crystal  symmetry  case  method  remark  result
Ag2ScSnS4  I-4  -  ML-HSE06 hybrid DFT  -  predicted band gap 0.0 eV
SrPtV2O8  C2/m  -  ML-r2SCAN meta-GGA  -  mean electron mass 1.9 m_e
LuScS3  P321  -  ML-HSE06 hybrid DFT  -  predicted band gap 2.8 eV
La10Hf2ScB2N14  Amm2  -  ML-r2SCAN meta-GGA  -  predicted band gap 0.0 eV
PtAu2ZrO5  Pnma  -  ML-r²SCAN+rVV10  -  bulk modulus 140 GPa
Ba6AsPo2I3  C2/m  -  ML-HSE06 hybrid DFT  -  predicted band gap 0.0 eV
Mg6Zn2Ca  P4/mmm  -  ML-r2SCAN meta-GGA  -  predicted band gap 0.0 eV
NaSnSbTe3  C2/m  -  ML-r²SCAN+rVV10  -  bulk modulus 35 GPa
AuCrSnTe5  Cmmm  -  ML-r2SCAN meta-GGA  -  energy of formation -0.2 eV/atom
wadeite-type Rb2ZrSi3O9  -  vacancy on the O sublattice, growth conditions giving the lowest defect formation energy  ML-r²SCAN with HSE06 band edges  further charges may be stable  formation energy with Fermi level in mid gap 1.1 eV
CoFe2Te3(130)  Imm2  from the bulk band edges  ML-r2SCAN meta-GGA  -  ionization energy 5.1 eV
Sc10S19  P42/n  -  ML-r2SCAN meta-GGA  -  mean electron mass 0.5 m_e
CsMo6Se7  R-3  -  ML-r2SCAN meta-GGA  -  shear modulus 16 GPa
In(101)/ML GaTe junction  -  -  ML-r²SCAN+rVV10 with HSE06 band edges  this method failed a lab check  electron barrier 0.4 eV
AlN(0001)–LaZn5 interface  -  -  ML-r²SCAN with HSE06 band edges  this method failed a lab check  electron barrier 2.2 eV
6H-SiC(000-1)–ScGe interface  -  -  ML-r²SCAN with HSE06 band edges  this method failed a lab check  electron barrier 1.2 eV
ScNiRu2Ga4  R-3m  -  ML-r2SCAN meta-GGA  -  bulk modulus 151 GPa
triclinic Ca2V2O7(001) on top of cubic Si(100)  -  -  ML-r²SCAN+rVV10  this method failed a lab check  work of separation 1.2 J/m²
amorphous Sn63Zn23Al14 oxide  -  -  ML-r²SCAN+rVV10  a learned potential made the glass  Young's modulus 127 GPa
Cu2Nb3S6  P3m1  -  ML-HSE06 hybrid DFT  -  predicted band gap 0.0 eV
β-Ga2O3/β-(Al0.75Ga0.25)2O3, (010) orientation, at the in-plane lattice constant of β-Al0.5In0.25Ga1.25O3  -  -  an ML model of a dielectric-dependent hybrid + spin-orbit coupling  this method failed a lab check  hole barrier from the first layer into the second 0.1 eV
NaSbO3/LaScO3, (001) orientation, at the in-plane lattice constant of KNbO3  -  -  an ML model of a dielectric-dependent hybrid + spin-orbit coupling  this method failed a lab check  hole barrier from the first layer into the second -0.6 eV
a-SiO2/(Ta,Pm)O_x/a-HfO2 (Ta:Pm = 75:25 in the interlayer)  -  -  ML-r2SCAN meta-GGA  a learned potential made the glass; this method failed a lab check; the HfO2 is largely crystalline  threshold shift -0.21 V
rhombohedral BaSnF6(01-12) on top of zinc-blende AlSb(110)  -  -  ML-r²SCAN+rVV10  this method failed a lab check  work of separation 0.7 J/m²
ZrO2/Re3Sr interface, interfacial oxygen 7 nm⁻²  -  -  ML-r2SCAN meta-GGA  a learned potential made the glass; this method failed a lab check  effective work function 3.6 eV
Y2MnAl3(10-11)  R-3m  -  ML-r2SCAN meta-GGA  -  surface energy 1.4 J/m2
fcc Ac(111)/rhombohedral Bi2GeTe4(0001) stack  -  -  ML-r²SCAN+rVV10 with HSE06 band edges  this method failed a lab check  electron barrier -0.3 eV
MoSeS3Cl  P-3m1  -  ML-r²SCAN+rVV10  -  hole mass 1.8 m_e
ordered Hg0.25Zn0.75Se  I-42m  Se-on-Zn antisite defect  ML-HSE06 hybrid DFT  further charges may be stable  transition level above valence band (+1/0) 0.5 eV
TlGa5Te9S2  P-1  -  ML-r²SCAN+rVV10  -  mean electron mass 0.5 m_e
tetragonal InBi(001) on top of tetragonal TaO2(100), fit 2  -  -  ML-r²SCAN+rVV10  this method failed a lab check  work of separation 0.3 J/m²
film of Pd(111) on K-terminated KMgF3(001)  -  -  ML-r²SCAN+rVV10 with HSE06 band edges  -  electron barrier 5.9 eV